Machine-learning estimates, not calculations

compound & method & remark & work of separation [J/m²] \\
\hline
film of monoclinic InNbO$_{4}$(010) on orthorhombic Ag$_{2}$BaSnS$_{4}$(001) & estimated r²SCAN+rVV10 & - & 0.6 \\
P4/mmm TiAl(001) on P42/mnm SnO2(110) & estimated r²SCAN+rVV10 & this method failed a lab check: work of separation & 4.03 \\
I-43d Cu15Si4(110) on P213 PdGa(110) & estimated r²SCAN+rVV10 & - & 3.09 \\
I4/mmm Ca4P2O(001) on P4mm BaTiO3(100) & estimated r²SCAN+rVV10 & - & 1.57 \\
film of Pt(111) on KMgF$_{3}$(110) & estimated r²SCAN+rVV10 & this method failed a lab check: a work of adhesion's change between two substrates & 0.52 \\
P4/mmm BaNb4O6(100) on P4/nmm ZrS(001) & estimated r²SCAN+rVV10 & - & 1.39 \\
film of orthorhombic Cs$_{2}$S$_{3}$(010) on rhombohedral NaErS$_{2}$(10-14) & estimated r²SCAN+rVV10 & - & 0.41 \\
P63/mmc Pm(0001) on Pnma Ni2Si(001) & estimated r²SCAN+rVV10 & - & 3.59 \\
film of hexagonal Pt$_{2}$Ge(10-10) on hexagonal CdBr$_{2}$(0001) & estimated r²SCAN+rVV10 & this method failed a lab check: work of separation & 0.34 \\
film of hexagonal TaGe$_{2}$(10-10) on cubic Pt(110) & estimated r²SCAN+rVV10 & - & 5.01 \\
film of hexagonal InGaO$_{3}$(11-20) on orthorhombic BiVO$_{4}$(010) & estimated r²SCAN+rVV10 & - & 0.68 \\
film of Zr(0001) on V-terminated SrVO$_{3}$(001) & estimated r²SCAN+rVV10 & this method has passed no lab check, and failed one on pairs that react & 3.63 \\
film of cubic HfW$_{2}$(100) on tetragonal SrGa$_{4}$(112) & estimated r²SCAN+rVV10 & - & 3.27 \\
I-43d Cu15Si4(100) on Fm-3m BaSe(100) & estimated r²SCAN+rVV10 & this method failed a lab check: work of separation & 0.98 \\
film of Pd(001) on MoB(110) & estimated r²SCAN+rVV10 & this method has passed no lab check, and failed one on pairs that react & 4.16 \\
film of Mo(110) on Si-terminated Ti$_{3}$SiC$_{2}$(0001) & estimated r²SCAN+rVV10 & this method has passed no lab check, and failed one on pairs that react & 4.69 \\
film of hexagonal Zr$_{5}$Ge$_{3}$(10-10) on cubic CsCl(100) & estimated r²SCAN+rVV10 & this method failed a lab check: work of separation & 0.97 \\
film of hexagonal Pt$_{2}$Ge(10-10) on tetragonal FePt(001) & estimated r²SCAN+rVV10 & - & 4.4 \\
film of orthorhombic Ir$_{2}$Si(010) on hexagonal Tm(0001) & estimated r²SCAN+rVV10 & - & 4.65 \\
Pm-3m HoHg(110) on Im-3m Ta(110) & estimated r²SCAN+rVV10 & - & 2.99 \\
film of tetragonal AgAuF$_{4}$(100) on cubic AlAs(100) & estimated r²SCAN+rVV10 & - & 3.75 \\
film of orthorhombic HfGe$_{2}$(021) on cubic LuPd(110) & estimated r²SCAN+rVV10 & - & 2.4 \\
film of RuAl(110) on Mo$_{2}$N(101) & estimated r²SCAN+rVV10 & this method has passed no lab check, and failed one on pairs that react & 3.98 \\
film of cubic SrHg(100) on hexagonal Si$_{3}$N$_{4}$(10-10) & estimated r²SCAN+rVV10 & this method failed a lab check: work of separation & 2.54 \\
film of cubic Rh(111) on cubic Bi$_{2}$Ru$_{2}$O$_{7}$(111) & estimated r²SCAN+rVV10 & - & 2.54 \\
film of cubic SrHg(100) on orthorhombic BaPd(010) & estimated r²SCAN+rVV10 & - & 1.07 \\
film of hexagonal Ti$_{5}$Si$_{3}$(10-10) on orthorhombic CsS(101) & estimated r²SCAN+rVV10 & this method failed a lab check: work of separation & 2.23 \\
film of cubic LaSe(100) on cubic Y$_{2}$Ti$_{2}$O$_{7}$(100) & estimated r²SCAN+rVV10 & this method failed a lab check: work of separation & 1.4 \\
film of Nb(110) on Nb$_{2}$C(0001) & estimated r²SCAN+rVV10 & this method has passed no lab check, and failed one on pairs that react & 5.07 \\
film of cubic HfMo$_{2}$(110) on orthorhombic Co$_{2}$Si(100) & estimated r²SCAN+rVV10 & - & 5.81 \\
film of hexagonal Pd$_{2}$Si(10-10) on orthorhombic NiSi(011) & estimated r²SCAN+rVV10 & - & 3.03 \\
film of cubic Bi$_{2}$Sn$_{2}$O$_{7}$(110) on tetragonal Cu$_{2}$HgGeS$_{4}$(110) & estimated r²SCAN+rVV10 & - & 0.54 \\